Machine-learning estimates, not calculations

Within estimated r2SCAN+rVV10, GaO₂H(100) on top of KH(100) is found to have a work of separation of 0.48 J/m².
MgB₂(101̄0) on top of Fe(110) was studied in estimated r2SCAN+rVV10, where its work of separation equals 5.19 J/m².